## amorphous Sm0.7Zr0.3O1.2N0.3/GaN
ML-r2SCAN with hybrid band edges results
remark: a learned potential made the glass; this method failed a lab check; 4f levels left out
ΔE_c (insulator relative to the semiconductor): 1.1 eV